Approximate values: calculated results with some random noise added.

When fluorine on the oxygen site neighboring a hafnium vacancy defect (F$_{\mathrm{O}}$–Vac$_{\mathrm{Hf}}$) in monoclinic HfO$_2$ is treated with approximate DFT (r2SCAN), the lowest energy found relative to the nearest-neighbour configuration for defects 3.57 Å apart in charge state -3 is 0.93 eV.
The value we adopt for the approximate hybrid DFT (HSE06) pairing energy (energy released on pairing) for neutral defects of a substitutional indium dopant neighboring a substitutional indium dopant (In$_{\mathrm{Si}}$–In$_{\mathrm{Si}}$) in Si is about 0.51 eV.
Approximate hybrid DFT (HSE06) migration barrier for 3D percolation for Ge migration by the interstitial mechanism in BAs (F-43m, zinc-blende, charge +2) (remark: In r2SCAN a form with the displaced host atom further from the guest, or the host further rearranged, lies up to 0.7 eV below the lowest compact form): about 2.21 eV.
The approximate DFT (r2SCAN) grain boundary segregation energy per defect for the Cu Σ5(210) GB with interstitial C (site 3) in a 2× supercell is about -0.8 eV.
Based on approximate hybrid DFT (HSE06), the energy of an interstitial in bulk Si$_{0.5}$Ge$_{0.5}$ relative to the main interface site for interstitial Li at the Si$_{0.5}$Ge$_{0.5}$/Si(111) interface (at a coverage of 1.95 × 10¹⁴ atoms cm⁻²) (remark: the alloy is an ordered stand-in) is estimated at -0.01 eV.
The approximate HSE06+SOC functional places the change in electron Schottky barrier height for B for Si in plane 4 (site 1, with 4 Si as neighbours) at a contact of amorphous Ti0.50Si0.50 on Si, wide sample 1 at about 0.22 eV.
What does approximate DFT (r2SCAN) give for the segregation energy at the most favorable site of O in the Al matrix (T = 850 K)? -0.25 eV.
Approximate HSE06+SOC puts the valence band offset ΔE$_v$ (positive if lower in CdTe) for Hg$_{0.625}$Cd$_{0.375}$Te/CdTe on a (110) CdTe substrate at about 0.1 eV.
The short answer is that the approximate hybrid DFT (HSE06) energy of the highest saddle point for an impurity jump for migration of the Si$_{\mathrm{Y}}$–Vac$_{\mathrm{Y}}$ pair in rhombohedral YOF (doubly negative) is 2.50 eV.
What does approximate HSE06+SOC give for the energy change on segregation from the bulk of P for Si in plane 1 (site 3, with 2 Ti, 2 Ge and 2 Si as neighbours) at a contact of amorphous Ti0.33(Si,Ge)0.67 on Si0.5Ge0.5, sample 4? -0.78 eV.
With the approximate hybrid DFT (HSE06) functional, the metastable (2+/1+) level's depth below the conduction band minimum for boron on the silicon site neighboring fluorine on the carbon site (B$_{\mathrm{Si}}$–F$_{\mathrm{C}}$) in 4H-SiC works out to 1.83 eV.
Applied to migration of the Ge$_{\mathrm{Ir}}$–Vac$_{\mathrm{Ir}}$ pair in Ir, approximate DFT (r2SCAN) gives the energy of the highest saddle point for an impurity jump as about 0.01 eV.
Evaluating the φ$_{Bp}$ for a Re$_2$P/Ge(001) Schottky contact (remark: this method failed its lab check) with approximate r2SCAN with HSE06 band edges gives 0.2 eV.
Method: approximate DFT (r2SCAN); property: upper limit on E$_{mig}$ for (0 1 0) in-plane diffusion; structure: aluminum diffusing interstitially in orthorhombic Si$_2$N$_2$O (singly positive); value: 2.4 eV.
Method: approximate hybrid DFT (HSE06); property: metastable (4-/5-) level relative to the valence band maximum; structure: a hafnium–oxygen divacancy (Vac$_{\mathrm{Hf}}$–Vac$_{\mathrm{O}}$) in ordered Hf$_{0.5}$Zr$_{0.5}$O$_2$ (Pc, ordered alloy phase) (remark: v_Hf–v_O(-4) may not be converged); value: 5.9 eV.
Approximate hybrid DFT (HSE06) migration barrier for 3D percolation for migration of the In$_{\mathrm{Cd}}$–Vac$_{\mathrm{Cd}}$ pair in CdTe (singly negative): 1.5 eV.
What does approximate hybrid DFT (HSE06) give for the metastable (2-/3-) level's depth below the conduction band minimum of Ba on Hf's site next to interstitial F in monoclinic HfO2 (P21/c) (remark: Ba_Hf–F_i can rearrange into a lower defect)? 3.98 eV.
